Surrogate-model predictions

{"compound": "cubic scandium trialuminide (100)/orthorhombic molybdenum diphosphide (010) interface", "method": "surrogate r2SCAN+rVV10", "interfacial work of separation [J m-2]": 1.9}
{"compound": "pyrite-type palladium diarsenide (100)/cubic zinc sulfide (100) interface", "method": "surrogate r2SCAN+rVV10", "remark": "this method failed a lab check: work of separation", "interfacial work of separation [J m-2]": 0.6}
{"compound": "hexagonal magnesium (10-11)/orthorhombic Na2PtO2 (001) interface", "method": "surrogate r2SCAN+rVV10", "remark": "this method failed a lab check: work of separation", "interfacial work of separation [J m-2]": 0.8}
{"compound": "full-Heusler Co2FeAl (111)/β-BaO2H2 (001) interface", "method": "surrogate r2SCAN+rVV10", "remark": "this method failed a lab check: work of separation", "interfacial work of separation [J m-2]": 1.1}